Machine-learning estimates, not calculations

Crystal	Space group	System	Functional	Result
α-aluminum oxide	R3̄c	Hf–Sc complex (Hf_Al–Sc_Al)	estimated HSE06	binding energy of the complex (energy cost of separating the pair) for Hf_Al′′ + Sc_Al× → (Hf_Al-Sc_Al)′′ 1.38 eV
4H-silicon carbide	-	Al–Cl complex (Al_Si–Clᵢ)	ML-HSE06	binding energy of the complex (energy cost of separating the pair) for EF at midgap 0.98 eV
monoclinic hafnia	-	Se–H complex (Se_O–Hᵢ)	ML-predicted HSE06	binding energy of the complex (energy cost of separating the pair) for neutral defects 0.43 eV
germanium	-	Ga–Sb complex (Ga_Ge–Sb_Ge)	ML-HSE06	binding energy of the complex (energy cost of separating the pair) for EF at the CBM 0.44 eV
cubic boron nitride	-	Be–Sn complex (Be_B–Sn_B)	surrogate HSE06	binding energy of the complex (energy cost of separating the pair) for Be_B′ + Sn_B• → (Be_B-Sn_B)× 0.75 eV
beta-Ga2O3	C2/m	Zr on Ga's site next to interstitial K	ML-estimated HSE06	binding energy of the complex (energy cost of separating the pair) for Zr_Ga• + Kᵢ• → (Zr_Ga-Kᵢ)•• -0.35 eV
gallium(III) nitride	-	Br–H complex (Br_N–Hᵢ)	ML-estimated HSE06	binding energy of the complex (energy cost of separating the pair) for Br_N•• + Hᵢ• → (Br_N-Hᵢ)••• -0.85 eV
HfSiO4	I41/amd	Na on Si's site next to interstitial N	surrogate HSE06	binding energy of the complex (energy cost of separating the pair) for neutral defects 4.16 eV
CuAu-I ordered InGaAs₂	P4̄m2	Ca–Te complex (Ca_In–Te_As), alloy with ordered site occupancy	ML-HSE06	binding energy of the complex (energy cost of separating the pair) for Ca_In′ + Te_As• → (Ca_In-Te_As)× 0.41 eV
β-silicon nitride	-	La–Sn complex (La_Si–Sn_Si)	estimated HSE06	binding energy of the complex (energy cost of separating the pair) for La_Si× + Sn_Si× → (La_Si-Sn_Si)× 0.17 eV
α-quartz SiO2	P3221	N on O's site next to interstitial vanadium (V, which isn't a vacancy)	surrogate HSE06	binding energy of the complex (energy cost of separating the pair) for N_O′ + vanadiumᵢ• → (N_O-vanadiumᵢ)× 2.09 eV
zinc-blende GaAs	F-43m	Ga on As's site next to Sb on Ga's site	ML-predicted HSE06	binding energy of the complex (energy cost of separating the pair) for Ga_As′ + Sb_Ga•• → (Ga_As-Sb_Ga)• 1.24 eV
HZO	Pc	Li–Mn complex (Li_Hf–Mn_Zr), alloy with ordered site occupancy	ML-predicted HSE06	binding energy of the complex (energy cost of separating the pair) for EF at midgap -0.18 eV
alpha-quartz germania	-	Hf–Li complex (Hf_Ge–Li_Ge)	ML-HSE06	binding energy of the complex (energy cost of separating the pair) for Hf_Ge× + Li_Ge′′′ → (Hf_Ge-Li_Ge)′′′ 0.38 eV
diamond cubic Si	Fd-3m	Ag on Si's site next to interstitial vanadium (V, which isn't a vacancy)	ML-predicted HSE06	binding energy of the complex (energy cost of separating the pair) for EF at midgap 1.63 eV
zinc(II) selenide	-	Al–vacancy complex (Al_Zn–V_Se)	estimated HSE06	binding energy of the complex (energy cost of separating the pair) for Al_Zn• + V_Se•• → (Al_Zn-V_Se)••• -0.83 eV